ML-r2SCAN meta-GGA predicts that crystalline Bi3Ta on amorphous ZrO2 (remark: a learned potential made the glass) has an unrelaxed W_ad of 0.73 J/m^2.
ML-r2SCAN meta-GGA predicts that the crystalline AuNb–a-HfO2 interface, interfacial oxygen 4.5 nm⁻² (remark: a learned potential made the glass) has an unrelaxed W_ad of 3.34 J/m^2.
ML-r2SCAN meta-GGA gives the Nb3Ba–a-HfO2 interface (remark: a learned potential made the glass) an unrelaxed W_ad of 2.20 J/m^2.
ML-r2SCAN meta-GGA predicts that the largely disordered AlZn–a-SiO2 interface (remark: a learned potential made the glass) has an unrelaxed W_ad of 0.73 J/m^2.
ML-r2SCAN meta-GGA gives the crystalline ZrC–a-Al2O3 interface (remark: a learned potential made the glass) an unrelaxed W_ad of 1.63 J/m^2.
ML-r2SCAN meta-GGA gives the Zr3Sc–a-ZrO2 interface, interfacial oxygen 4.5 nm⁻² (remark: a learned potential made the glass) an unrelaxed W_ad of 4.03 J/m^2.
ML-r2SCAN meta-GGA gives the largely disordered BaTa–a-Al2O3 interface (remark: a learned potential made the glass) an unrelaxed W_ad of 2.81 J/m^2.
ML-r2SCAN meta-GGA gives the Pb3Cu–a-ZrO2 interface (remark: a learned potential made the glass) an unrelaxed W_ad of 0.18 J/m^2.
ML-r2SCAN meta-GGA gives the crystalline TaVC2–a-Al2O3 interface, interfacial oxygen 7 nm⁻² (remark: a learned potential made the glass) an unrelaxed W_ad of 1.92 J/m^2.
ML-r2SCAN meta-GGA gives OsPt on amorphous HfO2 with 2 O/nm² between them (remark: a learned potential made the glass) an unrelaxed W_ad of 2.11 J/m^2.
ML-r2SCAN meta-GGA gives the crystalline In3ScC4–a-HfO2 interface (remark: a learned potential made the glass) an unrelaxed W_ad of 1.77 J/m^2.
ML-r2SCAN meta-GGA predicts that the Zr3Pd–a-SiO2 interface (remark: a learned potential made the glass) has an unrelaxed W_ad of 2.71 J/m^2.
ML-r2SCAN meta-GGA predicts that the crystalline TaZrN2–a-Al2O3 interface (remark: a learned potential made the glass) has an unrelaxed W_ad of 1.06 J/m^2.
ML-r2SCAN meta-GGA predicts that the crystalline Hf3Al–a-HfO2 interface (remark: a learned potential made the glass) has an unrelaxed W_ad of 3.86 J/m^2.
ML-r2SCAN meta-GGA predicts that the AlSi3–a-HfSiO4 interface, interfacial oxygen 2 nm⁻² (remark: a learned potential made the glass) has an unrelaxed W_ad of 1.77 J/m^2.
ML-r2SCAN meta-GGA gives the Cr3Ga–a-Al2O3 interface (remark: a learned potential made the glass) an unrelaxed W_ad of 1.10 J/m^2.